Machine-learning estimates, not calculations

When a pair made of Be substituting for Ge and a Na interstitial defect in rutile GeO2 in P42/mnm is calculated with estimated HSE, the binding energy (positive if they attract) (Be_Ge(-1) + Na_i(+1) → Be_Ge–Na_i(0)) is 1.1 eV.

We ran ML-estimated HSE on a pair made of Se substituting for O and a N interstitial defect in monoclinic HfO2 in P21/c and found that its binding energy (positive if they attract) (Se_O(0) + N_i(+1) → Se_O–N_i(+1)) is 0.77 eV.

When a pair made of substitutional B and a Co interstitial defect in diamond (C) is calculated with estimated HSE, the binding energy (positive if they attract) (B_C(-1) + Co_i(0) → B_C–Co_i(-1)) is 0.29 eV.

When a pair made of Ga substituting for N and a N-site vacancy in beta-Si3N4 is calculated with surrogate HSE, the binding energy (positive if they attract) (between neutral defects) is 2.01 eV.

We ran estimated HSE on a pair made of Li substituting for Ga and Y substituting for Ga in β-Ga2O3 and found that its binding energy (positive if they attract) (Li_Ga(-2) + Y_Ga(0) → Li_Ga–Y_Ga(-2)) is 0.2 eV.

We ran ML-estimated HSE on a pair made of Ti substituting for C and an O interstitial defect in 4H-SiC (remark: shallow levels aren't counted) and found that its transition level above valence band (0/-2) is 2.51 eV.

When diffusion of interstitial Zr in diamond-cubic Si in Fd-3m (neutral charge state) is calculated with ML-HSE, the migration barrier is 2.24 eV.

We ran ML-r²SCAN on the C–vacancy pair moving on the P sublattice in zinc-blende GaP in F-43m (2- charge state) and found that its migration barrier is 2.68 eV.

We ran ML-predicted HSE on a pair made of Sn substituting for Si and a Si-site vacancy in low quartz (SiO2) and found that its binding energy (positive if they attract) (Sn_Si(0) + v_Si(-1) → Sn_Si–v_Si(-1)) is 2.68 eV.

We ran estimated HSE on a pair made of Ta substituting for La and a Cl interstitial defect in A-La2O3 and found that its binding energy (positive if they attract) (Ta_La(0) + Cl_i(-1) → Ta_La–Cl_i(-1)) is 0.8 eV.

We ran ML-HSE on a pair made of As substituting for Ga and a Ga-site vacancy in wurtzite GaN and found that its binding energy (positive if they attract) (between neutral defects) is 4.26 eV.

We ran ML-r²SCAN on the Cl–vacancy pair moving on the O sublattice in bixbyite Sc2O3 in Ia-3 (3+ charge state) and found that its migration barrier is 1.76 eV.